Surrogate-model predictions

With surrogate HSE06 hybrid DFT, we obtain for interstitial Co next to interstitial F in diamond cubic Si [Fd-3m] a complex binding energy for Fermi energy at mid-gap (positive means attraction) of 0.48 eV.
Calculations on a nitrogen–fluorine defect pair (N_i–F_i) in ZnO (zinc oxide) with estimated HSE06 hybrid DFT yield a complex binding energy for neutral pair from neutral constituents (positive means attraction) of 1.95 eV.
Calculations on a carbon–lithium defect pair (C_i–Li_Ga) in GaN (gallium nitride) with ML-predicted HSE06 hybrid DFT (remark: shallow levels aren't counted) yield a (2+/1+) level relative to the valence band maximum of 0.42 eV.
Calculations on a vanadium interstitial adjacent to an aluminum-for-silicon substitution in β-Si3N4 [P6_3/m, #176] with ML-estimated HSE06 hybrid DFT yield a complex binding energy for Al_Si^{×} + vanadium_i^{••} → (Al_Si-vanadium_i)^{••} (positive means attraction) of 0.97 eV.